Machine-learning estimates, not calculations

{"compound": "baddeleyite (ZrO2)", "system": "Te_O-C_i pair", "method": "estimated HSE06", "fixed-charge binding energy (q = -2) [eV]": 0.56}